Task: estimate the ML-r2SCAN+rVV10 result for CdZnS2 (P3m1) (at 300 K).
Answer: median phonon lifetime (heat-carrying modes) 51 ps

Task: estimate the ML-DFT-r2SCAN result for yttrium metaphosphate (YP₃O₉) (#9).
Answer: largest squared electromechanical coupling factor for thickness-shear vibration 1.6 %

Task: estimate the ML-DFT-HSE06 result for Li₁₀Zn₄O₉ (#137).
Answer: reflectance in the transparent region below the gap 0.077

Task: estimate the ML-r2SCAN shifted to the HSE06 gap result for Tl₄Mg₃F₁₀ (#139).
Answer: Abbe value 27.6